C8 K5 N8 Nb1 [I-4] was studied in ML-r²SCAN shifted to the HSE06 gap, where its long-wavelength birefringence equals 0.0222.
Ca2 F20 Mg3 Sr5 [Pmn2₁] was studied in ML-r²SCAN shifted to the HSE06 gap, where its long-wavelength birefringence equals 0.0050.
Ba2Ga2O5 [Imma] was studied in ML-r²SCAN shifted to the HSE06 gap, where its long-wavelength birefringence equals 0.034.
B6 Ba7 O18 Zr1 [R-3] was studied in ML-r²SCAN shifted to the HSE06 gap, where its long-wavelength birefringence equals 0.0116.
Within ML-r²SCAN+rVV10 shifted to the HSE06 gap, Cd2 Fr3 Li1 Na2 S6 Zn1 [Cm] is found to have a long-wavelength birefringence of 0.035.
Within ML-r²SCAN+rVV10 shifted to the HSE06 gap, Au3 Pb1 Rb1 Si2 Te6 [P-1] is found to have a long-wavelength birefringence of 0.30.
Within ML-r²SCAN shifted to the HSE06 gap, C2 Ca1 O4 [P-1] is found to have a long-wavelength birefringence of 0.260.
Within ML-r²SCAN shifted to the HSE06 gap, O4 Sb1 Y1 [I4₁/amd] is found to have a long-wavelength birefringence of 0.073.
Within ML-r²SCAN shifted to the HSE06 gap, Ba3 O9 Pu2 U1 [C2/m] is found to have a long-wavelength birefringence of 0.103.
Within ML-r²SCAN shifted to the HSE06 gap, Cr1 F1 O3 Tl1 [Cc] is found to have a long-wavelength birefringence of 0.174.
Within ML-r²SCAN+rVV10 shifted to the HSE06 gap, Bi2 In1 Li1 Rb2 [P-42m] is found to have a long-wavelength birefringence of 0.34.
Within ML-r²SCAN shifted to the HSE06 gap, Ga1 In1 Mg1 S4 [I-4] is found to have a long-wavelength birefringence of 0.0161.
C₇H₂₀BrO₂PSi₂ [P-1] was studied in ML-r²SCAN+rVV10 shifted to the HSE06 gap, where its long-wavelength birefringence equals 0.033.
Within ML-r²SCAN shifted to the HSE06 gap, B2 Be1 S4 [I-42m] is found to have a long-wavelength birefringence of 0.0157.
Within ML-r²SCAN shifted to the HSE06 gap, B1 F5 Zn1 [C2/c] is found to have a long-wavelength birefringence of 0.0205.
C₇H₈BrNOMg [P2₁2₁2₁] was studied in ML-r²SCAN+rVV10 shifted to the HSE06 gap, where its long-wavelength birefringence equals 0.152.
Within ML-r²SCAN+rVV10 shifted to the HSE06 gap, N22H42Ga2 [P-3] is found to have a long-wavelength birefringence of 0.0230.
Ca1 Cu3 Ga5 Te10 [Cmmm] was studied in ML-r²SCAN+rVV10 shifted to the HSE06 gap, where its long-wavelength birefringence equals 0.123.
Cl1 Mg2 O3 Sc1 [P4/nmm] was studied in ML-r²SCAN shifted to the HSE06 gap, where its long-wavelength birefringence equals 0.0236.
Within ML-r²SCAN shifted to the HSE06 gap, O4 Pu1 Sn1 [C2/m] is found to have a long-wavelength birefringence of 0.191.
Within ML-r²SCAN shifted to the HSE06 gap, Cl4 Li2 Mg1 [Pnma] is found to have a long-wavelength birefringence of 0.0106.
Ag1 O8 S2 V1 [R-3] was studied in ML-r²SCAN+U shifted to the HSE06 gap, where its long-wavelength birefringence equals 0.0153.
Within ML-r²SCAN shifted to the HSE06 gap, F5 Mg1 Sc1 [P2₁/c] is found to have a long-wavelength birefringence of 0.0243.
As4 Cu4 O20 Ti2 Y1 [P1] was studied in ML-r²SCAN shifted to the HSE06 gap, where its long-wavelength birefringence equals 0.112.
Within ML-r²SCAN shifted to the HSE06 gap, Ag1 Cd2 S4 Yb1 [I-42m] is found to have a long-wavelength birefringence of 0.067.
Eu2 I5 Tl1 [P1] was studied in ML-r²SCAN+rVV10 shifted to the HSE06 gap, where its long-wavelength birefringence equals 0.035.
Within ML-r²SCAN+U shifted to the HSE06 gap, Ga1 H6 Mg1 Ti1 [C2/c] is found to have a long-wavelength birefringence of 0.190.
Pb2MnTeO6 [P-1] was studied in ML-r²SCAN+U shifted to the HSE06 gap, where its long-wavelength birefringence equals 0.032.
Li1 O3 Pa1 [Pnma] was studied in ML-r²SCAN shifted to the HSE06 gap, where its long-wavelength birefringence equals 0.049.
Br5 Sn1 Sr1 Tl1 [Pmn2₁] was studied in ML-r²SCAN+rVV10 shifted to the HSE06 gap, where its long-wavelength birefringence equals 0.064.
Fr1 I3 Li2 [Immm] was studied in ML-r²SCAN+rVV10 shifted to the HSE06 gap, where its long-wavelength birefringence equals 0.0123.
Within ML-r²SCAN shifted to the HSE06 gap, GdAgS2 [P63/mmc] is found to have a long-wavelength birefringence of 0.107.